# Output of a DFT surrogate for materials that may not exist

| Crystal | Symmetry | System | Theory | Work function [eV] |
|---|---|---|---|---|
| CaMnTiN3 | Cm | (0 0 1) slab | ML-DFT-r2SCAN | 2.61 |